Predictions of a model fitted to DFT for real and hypothetical materials.

We ran ML-r²SCAN+rVV10 on a two-layer Ni(OH)2 slab (remark: this method failed a lab check) and found that its work of adhesion is 0.643 J m-2.

When a two-layer PbPO3F slab is calculated with ML-r²SCAN+rVV10 (remark: this method failed a lab check), the work of adhesion is 0.354 J m-2.

We ran ML-r²SCAN+rVV10 on bilayer Cd(OH)2 (remark: this method failed a lab check) and found that its work of adhesion is 0.549 J m-2.

We ran ML-r²SCAN+rVV10 on bilayer V3Br8 (remark: this method failed a lab check) and found that its work of adhesion is 0.215 J m-2.

We ran ML-r²SCAN+rVV10 on a two-layer CrS3 slab (remark: this method failed a lab check) and found that its work of adhesion is 0.326 J m-2.

When a two-layer NbTe4I slab is calculated with ML-r²SCAN+rVV10 (remark: this method failed a lab check), the work of adhesion is 0.284 J m-2.

When a two-layer SnF4 slab is calculated with ML-r²SCAN+rVV10 (remark: this method failed a lab check), the work of adhesion is 0.472 J m-2.

When a two-layer PbBr4O12 slab is calculated with ML-r²SCAN+rVV10 (remark: this method failed a lab check), the work of adhesion is 0.417 J m-2.

We ran ML-r²SCAN+rVV10 on bilayer MoZnSeO6 (remark: this method failed a lab check) and found that its work of adhesion is 0.497 J m-2.

We ran ML-r²SCAN+rVV10 on bilayer SnF (remark: this method failed a lab check) and found that its work of adhesion is 0.338 J m-2.

We ran ML-r²SCAN+rVV10 on a two-layer MnCdTe4 slab (remark: this method failed a lab check) and found that its work of adhesion is 0.423 J m-2.

When a two-layer Zr2PTe2 slab is calculated with ML-r²SCAN+rVV10 (remark: this method failed a lab check), the work of adhesion is 0.361 J m-2.

We ran ML-r²SCAN+rVV10 on a two-layer NbS2Br2 slab (remark: this method failed a lab check) and found that its work of adhesion is 0.224 J m-2.

When a two-layer Ta2CCl2 slab is calculated with ML-r²SCAN+rVV10 (remark: this method failed a lab check), the work of adhesion is 0.294 J m-2.

When bilayer ZrSe2I2 is calculated with ML-r²SCAN+rVV10 (remark: this method failed a lab check), the work of adhesion is 0.225 J m-2.

When a two-layer ZnSO3(H2O) slab is calculated with ML-r²SCAN+rVV10 (remark: this method failed a lab check), the work of adhesion is 0.365 J m-2.

When a two-layer TaFeSe3 slab is calculated with ML-r²SCAN+rVV10 (remark: this method failed a lab check), the work of adhesion is 0.314 J m-2.

When a two-layer LaPS4 slab is calculated with ML-r²SCAN+rVV10 (remark: this method failed a lab check), the work of adhesion is 0.241 J m-2.

When bilayer Li2SeO3 is calculated with ML-r²SCAN+rVV10 (remark: this method failed a lab check), the work of adhesion is 0.254 J m-2.

When a two-layer OsI3 slab is calculated with ML-r²SCAN+rVV10 (remark: this method failed a lab check), the work of adhesion is 0.257 J m-2.

We ran ML-r²SCAN+rVV10 on a two-layer PbCPH3O3 slab (remark: this method failed a lab check) and found that its work of adhesion is 0.239 J m-2.

We ran ML-r²SCAN+rVV10 on bilayer NiBr2 (remark: this method failed a lab check) and found that its work of adhesion is 0.220 J m-2.

We ran ML-r²SCAN+rVV10 on a two-layer MgGa2Se4 slab (remark: this method failed a lab check) and found that its work of adhesion is 0.246 J m-2.

We ran ML-r²SCAN+rVV10 on a two-layer TlSiSe3 slab (remark: this method failed a lab check) and found that its work of adhesion is 0.280 J m-2.